Values estimated by a neural network (not simulated directly).

In0.5Ga0.5As0.3125Sb0.6875/In0.125Al0.0625Ga0.8125As0.0625Sb0.9375 heterojunction on a (001) InP substrate | ML-HSE06 with spin–orbit coupling (remark: this method failed a lab check) | VBM of the first layer relative to the second layer: -0.07 eV
In0.25Ga0.75P0.3125Sb0.6875/Cd0.125Mg0.875S0.4375Se0.5625 on InP0.9375Sb0.0625(001) | ML-HSE06 with spin–orbit coupling (remark: this method failed a lab check) | VBM of the first layer relative to the second layer: 2.28 eV
Ag1 Hg2 Pr1 S4 (space group I-42m), Pr_{Hg} | ML-r2SCAN with HSE06 band edges (remark: further charges may be stable; 4f levels left out) | (+/0) donor level above the valence band: 1.26 eV
C2 Ca5 N6 (space group C2/c), N_{i} | ML-HSE06 hybrid DFT (remark: further charges may be stable) | (0/−) acceptor level above the valence band: 1.62 eV